# Predictions of a model fitted to DFT (not calculations)

YSc2Os3 (P4/mmm), (110) surface by ML-DFT (r2SCAN) → surface formation energy 1.95 J/m2